ML-r²SCAN+SOC gives C13H10BrFO3S2 [No. 2] a band gap Eg including spin-orbit coupling (r2SCAN) of 2.78 eV.
ML-r²SCAN+rVV10 gives gallium oxide (0001) [R-3c] on top of antimony selenide (100) [Pnma] a shortest interatomic distance across the interface of 2.49 Å.